At the ML-r2SCAN meta-GGA level, the Ta-Re-Au compound Ta2ReAu in P4/nmm, No. 129 shows a G-modulus of 90 GPa. At the ML model of a dielectric-dependent hybrid + SOC level, the LaScxIn1−xO3 (x = 0.5)/LaGaxSc1−xO3 (x = 0.25) interface, (001) orientation, at the in-plane lattice constant of SrTiO3 (remark: this method failed a lab check) shows a band offset VBM(LaSc0.5In0.5O3) − VBM(LaGa0.25Sc0.75O3) of 0.00 eV. According to ML-r2SCAN meta-GGA, zirconium aluminum germanide (ZrAl2Ge) in I4/mmm, No. 139 has an incompressibility of 112 GPa. According to ML-r2SCAN meta-GGA, zinc chromium oxide (ZnCrO4) in I-4, No. 82 has a CBM effective mass of 3.4 m₀.